Estimates from a network trained on simulations for possibly hypothetical materials

Q: What does ML-r2SCAN+rVV10 give for PoF (C2/m)?
A: The density is 8.38 g/cm³.

Q: What does ML-DFT-r2SCAN give for orthorhombic GaAu₅Nb₆ (#71)?
A: The density is 13.0 g/cm³.

Q: What does ML-DFT-r2SCAN give for hexagonal Pd₅Na (#191)?
A: The density is 9.2 g/cm³.

Q: What does ML-DFT-HSE06 give for cubic ordered Cs₁.₇₅K₀.₂₅GeF₆ (#225)?
A: The density is 4.08 g/cm³.

Q: What does ML-DFT-r2SCAN give for monoclinic Ga₇Pt₄Tb₃ (#12)?
A: The density is 11.4 g/cm³.

Task: estimate the ML-r2SCAN+U result for CuZn3Fe8O16 (C2).
Answer: density 5.39 g/cm³

Task: estimate the ML-DFT (LDA) result for rhombohedral Bi₁₂Ru₃Os (#148).
Answer: density 12.2 g/cm³

Task: estimate the ML-DFT-r2SCAN result for Ca5Ag (Pnma).
Answer: density 2.24 g/cm³

Task: estimate the ML-DFT-r2SCAN result for monoclinic Mn₄Ca₃As₄ (#6).
Answer: density 4.54 g/cm³

Q: What does ML-r2SCAN+rVV10 give for Ra4BiOPt (Cmcm)?
A: The density is 8.48 g/cm³.

Task: estimate the ML-DFT-r2SCAN result for tetragonal Ta₃RhO₉ (#84).
Answer: density 8.42 g/cm³

Q: What does ML-DFT-r2SCAN give for cubic Sn₃Ce (#221)?
A: The density is 7.82 g/cm³.